1. Cu1 F8 Sc2 (P2₁/c), neutral scandium monovacancy, Sc-rich: ML-r2SCAN formation energy without structural relaxation 17.8 eV
2. Bi2 Hg1 S4 (C2/m), neutral sulfur monovacancy, S-rich: ML-r2SCAN formation energy without structural relaxation 2.00 eV
3. F6 Mn1 Pd1 Zn1 (P3̄1c), neutral fluorine monovacancy, F-rich: ML-r2SCAN formation energy without structural relaxation 5.10 eV
4. Ba2 In2 O5 (Ima2), neutral barium monovacancy, Ba-rich: ML-r2SCAN formation energy without structural relaxation 9.9 eV
5. Ga4 Ni1 Sr1 (Cmcm), neutral nickel monovacancy, Ni-rich: ML-r2SCAN formation energy without structural relaxation 1.44 eV
6. Ca2 Ge3 Sr4 (I4̄m2), neutral strontium monovacancy, Sr-rich: ML-r2SCAN formation energy without structural relaxation 2.67 eV
7. Pd2Si3 (Pbcn), neutral Si vacancy, Si-rich: ML-r2SCAN formation energy without structural relaxation 1.31 eV
8. Y2Al (P63/mmc), neutral Y vacancy, Y-rich: ML-r2SCAN formation energy without structural relaxation 2.01 eV